crystal, space group, case, theory, remark, VBM depth below vacuum [eV]
Ir1 Os1 P7 Si1 (101) surface, P2₁, -, ML-r²SCAN, -, 5.33
Be2 N8 Si5 (010) surface, P2₁/m, -, ML-r²SCAN, -, 5.81
B1 S1 Si1 (11-1) surface, P2₁/c, -, ML-r²SCAN, -, 5.29
Ag2 Br3 Ge1 I3 Pb1 (130) surface, C222₁, -, ML-r2SCAN+rVV10, -, 6.07
H2 Hf1 Pb2 S5 (10-1) surface, C2/m, -, ML-r2SCAN+rVV10, -, 5.63
Ag1 Fr1 P1 S3 (31-1) surface, C2/m, -, ML-r2SCAN+rVV10, -, 5.08
B12 Ca4 Lu1 O25 Rh1 (10-1) surface, P2, -, ML-r2SCAN+rVV10, -, 5.45
Cs2 Mg1 Si1 Te4 (101) surface, I-42m, -, ML-r2SCAN+rVV10, -, 4.19
Ca2PH, P4/nmm, (001) surface, ML-r²SCAN, -, 3.31
Ba2TiS4, P21/m, (10-1) surface, ML-r²SCAN, -, 4.74
Ag9 As3 O8 Se4 (100) surface, I-4m2, -, ML-r²SCAN, -, 5.69
Ag1 Er1 S2 (001) surface, P-42₁m, -, ML-r2SCAN+rVV10, 4f levels left out, 5.56
Ag1 Sc1 Te2 (110) surface, I-42d, -, ML-r²SCAN, -, 5.79
Al4GeO8, C2/m, (20-1) surface, ML-r²SCAN, -, 8.55
Mo1 O5 Zr1 (100) surface, C2/c, -, ML-r²SCAN, -, 7.50
I4 Tl2 Zn1 (30-4) surface, P2₁, -, ML-r²SCAN, -, 6.21
titania (TiO₂), P3₁21, (01-12) surface plane, ML-r2SCAN+rVV10, -, 8.04
Ga4 O8 Zr1 (010) surface, C2/m, -, ML-r²SCAN, -, 6.69
yttrium(III) bromide (YBr₃), C2/m, (001) surface plane, ML-r²SCAN, -, 7.80
aluminium monoselenide (AlSe), P2₁/c, (100) surface plane, ML-r2SCAN+rVV10, -, 5.79
CdBe2Se3, Cc, (20-1) surface, ML-r²SCAN, -, 6.12
Bi2 O1 Se2 (001) surface, P4/nmm, -, ML-r2SCAN+rVV10, -, 5.43
Cs2NbI4F2, I4/mmm, (101) surface, ML-r2SCAN+rVV10, -, 5.29
Cu2 O16 Zr7 (0001) surface, P-31m, -, ML-r²SCAN, -, 6.42
Br4 Nb1 S1 Tl1 (100) surface, C2, -, ML-r²SCAN, -, 6.86
O7 Te1 Zn4 (110) surface, F-43m, -, ML-r²SCAN, -, 6.93
P2Te4O13, P21/c, (010) surface, ML-r2SCAN+rVV10, -, 8.04
I7 W3 (010) surface, C2/c, -, ML-r²SCAN, -, 5.96
Lu2Th3O7S2, Pbcm, (010) surface, ML-r²SCAN, -, 5.86
Cs2 In1 Na1 P2 (010) surface, Ibam, -, ML-r²SCAN, -, 1.67
Au1 Cs1 S3 Sn1 (20-1) surface, C2/m, -, ML-r2SCAN+rVV10, -, 4.88
Mg2 N1 Nb1 O5 Ti1 (01-2) surface, P-1, -, ML-r²SCAN, -, 6.29